Neural-network predictions (not simulated directly).

Calculations on amorphous TiO2–La2O3–BaO–ZrO2 (60.4 mol% TiO2, 18.3 mol% La2O3, 11.8 mol% BaO, 9.5 mol% ZrO2) with ML-r2SCAN (remark: a learned potential made the glass) yield a static dielectric constant of 22.9.

With ML-r2SCAN+rVV10 with HSE06 band edges, we obtain for the Mo (100)/Bi2Te3 monolayer contact (remark: this method failed a lab check) an n-type Schottky barrier height of -0.63 eV.

With ML-r2SCAN+rVV10 with HSE06 band edges, we obtain for Au_{K} in AuK2P [#63] (remark: further charges may be stable) a trap level E_t − E_v (0/-) of 1.34 eV.

Calculations on Zr2Ba2Si3O12 [#2] with ML-r2SCAN yield an ε(0) of 12.6.